Estimates from a network trained on simulations for possibly hypothetical materials

We ran ML-r2SCAN shifted to the HSE06 gap on Li2Rh2PdS6 (C2/m) and found that its 589 nm refractive index is 4.24. When Bi2Pd(SO3)4 (P2_1/c) is calculated with ML-r2SCAN shifted to the HSE06 gap, the 589 nm refractive index is 1.99. When V5O4F16 (P4_2) is calculated with ML-r2SCAN+U shifted to the HSE06 gap, the 589 nm refractive index is 1.78. When TlVTeO6 (Ima2) is calculated with ML-r2SCAN+U shifted to the HSE06 gap, the 589 nm refractive index is 2.31.